Machine-learning estimates, not calculations

Calculations on a R-3m HgIn(10-14)/C2/m Gd3BiO3(001) stack with ML-predicted r²SCAN+rVV10 (remark: this method failed a lab check: work of separation) yield an interfacial work of separation of 0.91 J/m².
With ML-predicted r²SCAN+rVV10, we obtain for an I-43d Y2C3(100)/Pm-3m KMgH3(100) stack (remark: this method failed a lab check: work of separation) an interfacial work of separation of 0.79 J/m².
Calculations on a Pnma Ca2Si(011)/I-42d CuAlS2(110) stack with ML-predicted r²SCAN+rVV10 yield an interfacial work of separation of 1.19 J/m².
Calculations on a F-43m CuI(100)/F-43m InP(110) stack with ML-predicted r²SCAN+rVV10 yield an interfacial work of separation of 0.48 J/m².
Calculations on a P6222 NbSi2(10-10)/P3221 CaIr2P2(10-10) stack with ML-predicted r²SCAN+rVV10 (remark: this method failed a lab check: work of separation) yield an interfacial work of separation of 2.61 J/m².
With ML-predicted r²SCAN+rVV10, we obtain for a P63/mmc Ru(10-10)/P63/mmc Nb2AlC(0001) stack an interfacial work of separation of 6.18 J/m².
Calculations on the CuZn(110)/MoSi2(001) interface with ML-predicted r²SCAN+rVV10 (remark: this method has passed no lab check, and failed one on pairs that react) yield an interfacial work of separation of 2.71 J/m².
With ML-predicted r²SCAN+rVV10, we obtain for a Pm-3m Ti3AlC(100)/Fd-3m Ge(110) stack (remark: this method failed a lab check: work of separation) an interfacial work of separation of 2.49 J/m².
With ML-predicted r²SCAN+rVV10, we obtain for the Ni(001)/SrVO3(110) interface (remark: this method has passed no lab check, and failed one on pairs that react) an interfacial work of separation of 1.81 J/m².
Calculations on the Au(001)/PtSi(210) interface with ML-predicted r²SCAN+rVV10 (remark: this method has passed no lab check, and failed one on pairs that react) yield an interfacial work of separation of 2.34 J/m².
With ML-predicted r²SCAN+rVV10, we obtain for a C2/m NbTe2(20-1)/R-3m Bi2GeTe4(0001) stack (remark: this method failed a lab check: work of separation) an interfacial work of separation of 0.27 J/m².
With ML-predicted r²SCAN+rVV10, we obtain for Fm-3m Cu(111) on Pm-3m KTaO3(110) (remark: this method failed a lab check: work of separation) an interfacial work of separation of 0.94 J/m².